Neural-network predictions for real and hypothetical materials (not first-principles results)

ML-r2SCAN predicts that Ba2PdPt4As3 (P-4m2) has a universal anisotropy index of 1.23.
ML-r2SCAN predicts that LaYMn2Sb2 (P4mm) has a universal anisotropy index of 0.272.
ML-r2SCAN predicts that SrCuPt2 (Cmcm) has a universal anisotropy index of 0.69.
ML-r2SCAN+rVV10 predicts that ZnGa2Sn2HgAs6 (C222_1) has a universal anisotropy index of 0.47.
ML-r2SCAN gives Ru5Si3 (P4/mmm) a universal anisotropy index of 0.205.
ML-r2SCAN+U predicts that Co2UO6 (R3) has a universal anisotropy index of 0.42.
ML-r2SCAN+rVV10 predicts that In2AsTe (P4/mmm) has a universal anisotropy index of 0.278.
ML-r2SCAN+rVV10 predicts that PbCeBr6 (R-3) has a universal anisotropy index of 2.21.
ML-r2SCAN gives Li6Cr2O7 (P-1) a universal anisotropy index of 0.41.
ML-r2SCAN+rVV10 gives Tl2Sn2S5 (C2/c) a universal anisotropy index of 1.07.
ML-r2SCAN predicts that AgAuIn (P-6m2) has a universal anisotropy index of 1.79.
ML-r2SCAN predicts that In5Te (C2/m) has a universal anisotropy index of 2.75.
ML-r2SCAN gives Ba2AgTe3Ge4 (P-4m2) a universal anisotropy index of 0.61.
ML-r2SCAN gives Tm3Sc2Ag5Pb10 (P31m) a universal anisotropy index of 0.42.
ML-r2SCAN+rVV10 gives Mg2AlIn2AgTe4S2 (I-42m) a universal anisotropy index of 1.14.
ML-r2SCAN gives Ba2AuGa3 (P-6m2) a universal anisotropy index of 0.33.
ML-r2SCAN predicts that ScMg2 (I4/mmm) has a universal anisotropy index of 5.1.
ML-r2SCAN+rVV10 predicts that Rb2AgAsS4 (P-1) has a universal anisotropy index of 1.12.
ML-r2SCAN+rVV10 predicts that Ba2SeAs (R3m) has a universal anisotropy index of 0.62.
ML-r2SCAN gives SiNi6Ag2Pt5 (Immm) a universal anisotropy index of 0.59.
ML-r2SCAN predicts that Sc5Ga2N3 (R-3m) has a universal anisotropy index of 0.053.
ML-r2SCAN gives MoFeGe (P3_212) a universal anisotropy index of 0.130.
ML-r2SCAN+U predicts that CaSbN4O11 (Pna2_1) has a universal anisotropy index of 1.17.
ML-r2SCAN predicts that Gd2PtAl6Si4 (R-3m) has a universal anisotropy index of 0.265.
ML-r2SCAN predicts that CaPtAlSi2 (I-4m2) has a universal anisotropy index of 0.136.
ML-r2SCAN+rVV10 gives Cs2Ba6Ir5HO (I4/mcm) a universal anisotropy index of 0.97.
ML-r2SCAN predicts that Sc2BPtIn4 (Amm2) has a universal anisotropy index of 1.26.
ML-r2SCAN gives Fe3Sc (Immm) a universal anisotropy index of 0.57.
ML-r2SCAN+rVV10 predicts that Al3Te2Se2 (C2/m) has a universal anisotropy index of 0.55.
ML-r2SCAN gives Hf2Nb3Al4 (P41212) a universal anisotropy index of 0.106.
ML-r2SCAN+rVV10 predicts that La4GeSbSe2 (P2/m) has a universal anisotropy index of 1.33.
ML-r2SCAN gives SrAl3Ge2 (P-6m2) a universal anisotropy index of 0.89.